Predictions of a model fitted to DFT for known or invented materials (not calculations)

YSc₂Al₆ (P6/mmm) was studied in ML-DFT-r2SCAN, where its unscreened plasma energy of free electrons equals 4.72 eV.

MgSnSbAs (R3m) was studied in ML-r²SCAN and r²SCAN+rVV10, where its reflectance below the gap equals 0.306.

MgAg4Au5 (P4/mmm) was studied in ML-DFT-r2SCAN, where its rms Fermi velocity equals 12.2 ×10⁵ m/s.

Hf₂Bi (I4/mmm) was studied in ML-DFT-r2SCAN, where its colour CIELAB (L*) equals 76.7.

Within ML-r²SCAN+rVV10, Ce₁₅Ti₃Mn₂S₁₀ (I4/mmm) is found to have an interband ε2 (2 eV) of 13.4.

Zr3PdCu2 (Cmmm) was studied in ML-DFT-r2SCAN, where its elastic constant (C66) equals 23.7 GPa.

a cubic NaF (100)/chalcopyrite AgInTe₂ (001) heterostructure was studied in ML-r²SCAN+rVV10 with HSE06 band edges, where its conduction offset (film less substrate) equals 5.07 eV.

NaGdTi₁₆Ge₁₄O₄₈ (R3) was studied in ML-r²SCAN+U shifted to the HSE06 gap, where its birefringence at long wavelengths equals 0.055.

Within ML-DFT-HSE06, MgZrF6 (R-3) is found to have an estimated band gap with spin-orbit coupling of 8.97 eV.

Within ML-DFT-r2SCAN, Y₂NiF (Amm2) is found to have a states at Fermi level of 0.553 per eV per atom.

Ti₂Cr₃Al (P-6m2) was studied in ML-DFT-r2SCAN, where its elastic constant (C13) equals 53 GPa.

the In₀.₁₂₅Al₀.₄₃₇₅Ga₀.₄₃₇₅Sb/AlP interface grown on InP(001) was studied in ML-HSE06 with spin–orbit coupling, where its estimated second layer's gap equals 1.44 eV.

Within ML-r²SCAN shifted to the HSE06 gap, C₇H₆NNaO₃S₂ (P2₁2₁2₁) is found to have an onset of direct absorption at 1 per μm of 3.52 eV.

Within ML-DD-RSH-CAM, a vacant S site in Ge₂Se₃S (Cm) (remark: further charges may be stable) is found to have a transition level below conduction band (0/-1) of 0.28 eV.

Within ML-DFT-r2SCAN, Sc₆IrBi₂ (P-6m2) is found to have an interband ε2 (1.25 eV) of 23.4.

Within ML-r²SCAN+rVV10, C₁₈H₁₂Br₂O₂ (P2₁) is found to have an estimated least direct gap slope with log volume of 0.99 eV.